Properties predicted by machine learning for real and hypothetical materials

| formula | method | remark | result |
|---|---|---|---|
| interface of AgNbO₃ with Bi₀.₅Y₀.₅ScO₃ (substrate: KNbO₃(001)) | an ML model of a dielectric-dependent hybrid+SOC | this method failed a lab check | valence band offset of AgNbO₃ with respect to Y₀.₅Bi₀.₅ScO₃ -0.10 eV |
| interface of β-In₀.₅Al₀.₅GaO₃ with β-Ga₁.₇₅In₀.₂₅O₃ (substrate: β-Al₀.₅In₀.₅GaO₃(001)) | an ML model of a dielectric-dependent hybrid+SOC | this method failed a lab check | valence band offset of β-Al₀.₅In₀.₅GaO₃ with respect to β-In₀.₂₅Ga₁.₇₅O₃ 0.17 eV |
| interface of β-Ga₁.₂₅Al₀.₇₅O₃ with β-Ga₀.₇₅Al₁.₂₅O₃ (substrate: β-Al₀.₂₅In₀.₂₅Ga₁.₅O₃(010)) | an ML model of a dielectric-dependent hybrid+SOC | this method failed a lab check | valence band offset of β-Al₀.₇₅Ga₁.₂₅O₃ with respect to β-Al₁.₂₅Ga₀.₇₅O₃ 0.10 eV |
| Ba0.5Sr0.5TiO3/KNbO3 on La0.5Bi0.5In0.5Lu0.5O3(001) | an ML model of a dielectric-dependent hybrid+SOC | this method failed a lab check | valence band offset of Ba₀.₅Sr₀.₅TiO₃ with respect to KNbO₃ 0.13 eV |
| interface of β-Ga₀.₅Al₁.₅O₃ with β-Ga₁.₇₅In₀.₂₅O₃ (substrate: β-Al₀.₇₅In₀.₅Ga₀.₇₅O₃(001)) | an ML model of a dielectric-dependent hybrid+SOC | this method failed a lab check | valence band offset of β-Al₁.₅Ga₀.₅O₃ with respect to β-In₀.₂₅Ga₁.₇₅O₃ -0.23 eV |
| interface of LaIn₀.₂₅Sc₀.₇₅O₃ with Sr₀.₅Ba₀.₅TiO₃ (substrate: PbZrO₃(001)) | an ML model of a dielectric-dependent hybrid+SOC | this method failed a lab check | valence band offset of LaSc₀.₇₅In₀.₂₅O₃ with respect to Ba₀.₅Sr₀.₅TiO₃ -0.46 eV |
| interface of La₀.₅Bi₀.₅Al₀.₅Sc₀.₅O₃ with YScO₃ (substrate: PbSn₀.₅Ti₀.₅O₃(001)) | an ML model of a dielectric-dependent hybrid+SOC | this method failed a lab check | valence band offset of La₀.₅Bi₀.₅Al₀.₅Sc₀.₅O₃ with respect to YScO₃ 0.42 eV |
| LaAl0.5Lu0.5O3/BiSc0.5Lu0.5O3 on BiScO3(001) | an ML model of a dielectric-dependent hybrid+SOC | this method failed a lab check | valence band offset of LaAl₀.₅Lu₀.₅O₃ with respect to BiSc₀.₅Lu₀.₅O₃ -0.71 eV |
| β-Al0.75Ga1.25O3/β-Al1.25In0.5Ga0.25O3 on β-Al0.5Ga1.5O3(010) | an ML model of a dielectric-dependent hybrid+SOC | this method failed a lab check | valence band offset of β-Al₀.₇₅Ga₁.₂₅O₃ with respect to β-Al₁.₂₅In₀.₅Ga₀.₂₅O₃ 0.14 eV |
| β-Al1.25Ga0.75O3/β-Al1.5In0.25Ga0.25O3 on β-AlGaO3(−201) | an ML model of a dielectric-dependent hybrid+SOC | this method failed a lab check | valence band offset of β-Al₁.₂₅Ga₀.₇₅O₃ with respect to β-Al₁.₅In₀.₂₅Ga₀.₂₅O₃ -0.20 eV |
| interface of LaLu₀.₇₅Al₀.₂₅O₃ with KTaO₃ (substrate: SrTiO₃(001)) | an ML model of a dielectric-dependent hybrid+SOC | this method failed a lab check | valence band offset of LaAl₀.₂₅Lu₀.₇₅O₃ with respect to KTaO₃ 0.68 eV |
| interface of β-Ga₀.₇₅Al₁.₂₅O₃ with β-ScGa₀.₅Lu₀.₅O₃ (substrate: β-AlGaO₃(2̄01)) | an ML model of a dielectric-dependent hybrid+SOC | this method failed a lab check | valence band offset of β-Al₁.₂₅Ga₀.₇₅O₃ with respect to β-ScLu₀.₅Ga₀.₅O₃ -0.62 eV |
| interface of β-Al₀.₅In₀.₂₅Ga₁.₂₅O₃ with β-Ga₀.₅Al₁.₅O₃ (substrate: β-Al₀.₅In₀.₂₅Ga₁.₂₅O₃(010)) | an ML model of a dielectric-dependent hybrid+SOC | this method failed a lab check | valence band offset of β-Al₀.₅In₀.₂₅Ga₁.₂₅O₃ with respect to β-Al₁.₅Ga₀.₅O₃ 0.24 eV |
| LaGa0.75Sc0.25O3/LaGa0.5Sc0.5O3 on LaGaO3(001) | an ML model of a dielectric-dependent hybrid+SOC | this method failed a lab check | valence band offset of LaGa₀.₇₅Sc₀.₂₅O₃ with respect to LaGa₀.₅Sc₀.₅O₃ -0.04 eV |
| interface of BaTi₀.₇₅Hf₀.₂₅O₃ with LaY₀.₅Al₀.₅O₃ (substrate: PbSnO₃(001)) | an ML model of a dielectric-dependent hybrid+SOC | this method failed a lab check | valence band offset of BaHf₀.₂₅Ti₀.₇₅O₃ with respect to LaAl₀.₅Y₀.₅O₃ 0.17 eV |
| interface of Pb₀.₅Ba₀.₅HfO₃ with AgTaO₃ (substrate: KTa₀.₇₅Nb₀.₂₅O₃(001)) | an ML model of a dielectric-dependent hybrid+SOC | this method failed a lab check | valence band offset of Ba₀.₅Pb₀.₅HfO₃ with respect to AgTaO₃ 0.04 eV |